Predictions of a model fitted to DFT for materials that may not exist (not calculations):

C<sub>12</sub>H<sub>28</sub>I<sub>12</sub>Cu<sub>6</sub>N<sub>4</sub>Pb [R-3] / ML-r2SCAN+rVV10 / mean electron effective mass 0.95 m_e
SrMgSn<sub>2</sub>N<sub>4</sub> (01-15) [R-3m] / ML-r2SCAN+rVV10 / surface energy 1.29 J/m2
K<sub>2</sub>La<sub>2</sub>Hf<sub>3</sub>Cr<sub>3</sub>S<sub>3</sub>O<sub>22</sub> [C2] / ML-r2SCAN meta-GGA / mean electron effective mass 9.7 m_e
NaPrO<sub>2</sub> (001) [P2<sub>1</sub>/c], from the bulk band edges / ML-HSE06 hybrid DFT (remark: 4f levels left out) / ionization energy 5.48 eV
β-AlGaO<sub>3</sub>/β-Ga<sub>1.25</sub>Al<sub>0.75</sub>O<sub>3</sub> (substrate: β-Al<sub>0.25</sub>Ga<sub>1.75</sub>O<sub>3</sub>(−201)) / an ML model of a dielectric-dependent hybrid + spin-orbit coupling (remark: this method failed a lab check) / hole barrier from the first layer into the second -0.07 eV
NaBaBe<sub>3</sub>As<sub>3</sub> [P4/nmm] / ML-HSE06 hybrid DFT / predicted band gap 0.92 eV
SiO<sub>2</sub>/HfO<sub>2</sub> (amorphous, oxide dipole layer with In/P = 75/25) / ML-r2SCAN meta-GGA (remark: a learned potential made the glass; this method failed a lab check; the HfO2 is largely crystalline) / threshold shift -0.190 V
IrSn<sub>2</sub> contact to H-terminated diamond(111) / ML-r2SCAN meta-GGA / interface energy -0.09 J/m²
PdGe contact to diamond(001) / ML-r2SCAN with HSE06 band edges (remark: this method failed a lab check) / electron barrier 4.56 eV
ZrSiS/1L MoSSe (Se side down) junction / ML-r2SCAN+rVV10 / unrelaxed work of separation 0.30 J/m²
V<sub>2</sub>IrO<sub>5</sub> [C2/m] / ML-r2SCAN+U / formation energy -1.93 eV/atom
ScZr<sub>4</sub>N<sub>4</sub> (110) [I4/m] / ML-r2SCAN meta-GGA / surface energy 2.02 J/m2